# ML estimates for materials that may not exist

[ML-r2SCAN meta-GGA] glassy (SiO2)0.687(Ta2O5)0.196(MgO)0.086(Sc2O3)0.031 (remark: a learned potential made the glass): ΔE_f = -2.96 eV atom⁻¹
[ML-r2SCAN meta-GGA] amorphous Si39Al38La23 oxynitride with 16% N (remark: a learned potential made the glass): ΔE_f = -2.87 eV atom⁻¹